Estimated by a model fitted to DFT

Task: estimate the estimated HSE06 hybrid DFT result for a scandium–vacancy defect pair (Sc(Zr)–V(Zr)) in monoclinic HZO (HfZrO4) (Pc) (long-range-ordered alloy).
Answer: binding energy (positive if they attract) (Sc_Zr(-1) + v_Zr(-2) → Sc_Zr–v_Zr(-3)) 0 eV

Q: What does ML-predicted HSE06 hybrid DFT give for a silver–copper defect pair (Ag(Ga)–Cu(Ga)) in zinc-blende gallium(III) arsenide?
A: The binding energy (positive if they attract) (between neutral defects) is 0.3 eV.

Q: What does ML-estimated HSE06 hybrid DFT give for a hafnium–vacancy defect pair (Hf(O)–V(Hf)) in monoclinic hafnia?
A: The binding energy (positive if they attract) (between neutral defects) is 11.85 eV.

Q: What does estimated HSE06 hybrid DFT give for a magnesium–sulfur defect pair (Mg(Mo)–S(i)) in 2H-molybdenum disulphide (remark: shallow levels aren't counted)?
A: The transition level above valence band (-1/-2) is 1.34 eV.

Task: estimate the ML-HSE06 hybrid DFT result for Te on Ge's site next to interstitial K in diamond-cubic Ge (Fd-3m).
Answer: binding energy (positive if they attract) (between neutral defects) 0.07 eV

Q: What does ML-estimated HSE06 hybrid DFT give for a hydrogen–nickel defect pair (H(i)–Ni(i)) in 4H-silicon carbide (remark: shallow levels aren't counted)?
A: The transition level above valence band (+1/-1) is 1.92 eV.

Q: What does surrogate HSE06 hybrid DFT give for a phosphorus–vacancy defect pair (P(Al)–V(Al)) in theta-aluminum oxide?
A: The binding energy (positive if they attract) (P_Al(+2) + v_Al(0) → P_Al–v_Al(+2)) is 0.34 eV.

Q: What does ML-predicted HSE06 hybrid DFT give for a germanium–potassium defect pair (Ge(Zn)–K(i)) in wurtzite zinc(II) oxide?
A: The binding energy (positive if they attract) (Ge_Zn(+2) + K_i(+1) → Ge_Zn–K_i(+3)) is -0.9 eV.